SrMg4O5 (C2/m) by ML-r2SCAN+U -> electron band mass 0.40 mₑ
Y6VIn4Fe4Si2Os3 (P21/m) by ML-r²SCAN -> estimated E_gap 0.00 eV
InGaP2C8 (C2/m) by ML-HSE -> estimated E_gap 0.00 eV
BiPu2KI2 (P63) by ML-r2SCAN+rVV10 -> shear modulus G 12.5 GPa
crystalline Sc on amorphous ZrO2 with 4.5 O/nm² between them by ML-r²SCAN (remark: a learned potential made the glass; this method failed a lab check) -> Φm,eff 3.41 eV
cubic tantalum nitride (100)/orthorhombic copper monotelluride (001) by ML-r2SCAN+rVV10 (remark: this method failed a lab check) -> W_sep 1.08 J m⁻²
Rb6Ta2Al2Po2Se9 (R3) by ML-HSE -> estimated E_gap 2.66 eV
Lu4SbPdO9 (Cmcm), (130) surface by ML-r²SCAN -> surface energy γ 1.12 J m⁻²
iridium(001) on a strontium orthotitanate (001) (K2NiF4 structure) substrate by ML-r2SCAN+rVV10 with HSE06 band edges -> electron Schottky barrier 0.70 eV
glassy Al–B–P (82 at.% Al, 7 at.% B and 11 at.% P) by ML-r²SCAN (remark: a learned potential made the glass) -> mass density (ρ) 3.29 g/cm^3
amorphous N61Al39 oxynitride with 40% N by ML-r2SCAN+rVV10 (remark: a learned potential made the glass) -> formation energy per atom -1.53 eV per atom
β-AlGaO3/β-Ga2O3 heterojunction on a (001) β-Al0.25Ga1.75O3 substrate by an ML model of a dielectric-dependent hybrid+SOC (remark: this method failed a lab check) -> valence-band edge of β-AlGaO3 above that of β-Ga2O3 -0.10 eV
PbAsO2Cl (P212121) by ML-HSE -> estimated E_gap 4.47 eV
In0.1875Ga0.8125As0.3125Sb0.6875/HgxMg1−xSe (x = 0.1875) heterojunction on a (001) InAs substrate by ML-HSE06+SOC (remark: this method failed a lab check) -> conduction-band edge of Hg0.1875Mg0.8125Se above that of In0.1875Ga0.8125As0.3125Sb0.6875 0.20 eV
P-6m2 WC(10-10) on Fm-3m SrO(100), fit 2 by ML-r2SCAN+rVV10 (remark: this method failed a lab check) -> W_sep 0.69 J m⁻²
Sr2Ge2S5 (10-2) (P21/c) by ML-r²SCAN -> IP 5.07 eV